These notes report only estimates from a machine-learned model of what the named methods would give, not calculations or measurements. Some random noise has been added.

If you need the interface segregation energy (referenced to the dopant inside the semiconductor, negative if the best interface site attracts it) for Au at an interstitial site at the interface of Si(001) with an overlayer of BaGe6 (remark: an idealized interface), estimated r2SCAN gives -2.9 eV.
If estimated r2SCAN is used for one Sc atom in an interstitial position at the interface that Si(001) forms with NiZn (relaxed from COD 1538139) (remark: an idealized interface), the resulting best-site segregation energy is about -2.8 eV.
When the BaGe (relaxed from COD 2311050)/Si(111) interface with substitutional Ge on the Si site (remark: an idealized interface) is treated with estimated r2SCAN, the best-site segregation energy is about 0.0 eV.
What does estimated r2SCAN give for the energy of segregation (dopant at the optimal interface site minus dopant in the semiconductor) of substitutional In at an interface site in the TiAl (L10)/Si(001) stack (remark: an idealized interface)? -1.5 eV.
Q: What is the estimated r2SCAN bulk-to-interface transfer energy (dopant energy at the best interface site minus that in the semiconductor) for a single Te atom replacing Si at the junction of Sc (hcp) and SiGe(110) (remark: an idealized interface)? A: -2.7 eV.
We report the estimated HSE06 pair dissociation energy (energy needed to split the neutral pair into isolated neutral defects) for an interstitial Zr atom with the Cd_Hf substitutional defect as its nearest neighbour in polar orthorhombic HfO2 as about 6.6 eV.
We consider interstitial O and an interstitial Co atom on neighbouring sites in Al2O3 (C2/m), for which the estimated HSE06 neutral complex binding energy is about 3.93 eV.
For the nearest-neighbour configuration of one Zn atom adsorbed on the sheet and an added Mo atom on top of the layer in monolayer MoS2, the pair binding strength (energy by which the neutral pair lies below its separate neutral constituents) expected from estimated HSE06 is 1.6 eV.
Applied to one H atom in an interstitial position next to a single Au interstitial in diamond, estimated HSE06 gives the binding energy (energy released when two neutral defects form a neutral pair) as about 2.4 eV.
For a pair of adjacent defects in SiGe (F-43m) comprising an interstitial C atom and the Zr_Ge substitutional defect, we find the estimated HSE06 pair binding strength (energy by which the neutral pair lies below its separate neutral constituents) to be 2.5 eV.
The estimated r2SCAN functional places the minimum segregation energy (interface minus semiconductor interior, at the most favourable site) for the H_i defect at the buried interface of ScGe-covered SiGe(110) (remark: an idealized interface) at -1.3 eV.
Estimated r2SCAN predicts the solute segregation energy (energy with the dopant at its preferred interface site less that with it in the semiconductor) for the B interstitial in the interfacial region of NbS/Si(001) (remark: an idealized interface) to be -3.07 eV.
